Predictions of a model fitted to DFT for materials that may not exist

ML-r2SCAN+rVV10 run on NbSe2(0001)/hexagonal CdS(0001)A finished: interface dipole = 0.23 eV
ML-r2SCAN+rVV10 run on F-43m ZnS(110) on P63mc CdSe(0001)A finished: interface dipole = 0.33 eV
ML-r2SCAN+rVV10 run on R-3m KTbS2(10-14) on I-4 Cu2ZnSnSe4(100) finished: interface dipole = -0.89 eV
ML-r2SCAN+rVV10 run on Mo3Al2C(100)/KMgH3(110) finished: interface dipole = 1.07 eV
ML-r2SCAN+rVV10 run on Sc2O2S(0001)/KNdTe2(10-11), lattice match 4 finished: interface dipole = 0.16 eV
ML-r2SCAN+rVV10 run on In(110)/BP(110) finished: interface dipole = -1.40 eV
ML-r2SCAN+rVV10 run on R-3 CaPtF6(11-20) on Fm-3m PbSe(110) finished: interface dipole = 0.94 eV
ML-r2SCAN+rVV10 run on Fm-3m ScN(100) on R-3m YOF(0001) finished: interface dipole = 0.43 eV
ML-r2SCAN+rVV10 run on Ni3S2(10-11)/cubic GaN(110) finished: interface dipole = -0.02 eV
ML-r2SCAN+rVV10 run on C2/c V2Se9(110) on F-43m ZnTe(110) finished: interface dipole = -0.06 eV
ML-r2SCAN+rVV10 run on BeF2(10-11)/Lu2O3(100) finished: interface dipole = 1.61 eV
ML-r2SCAN+rVV10 run on Pm-3m SrZrO3(110) on F-43m BeS(110) finished: interface dipole = -1.82 eV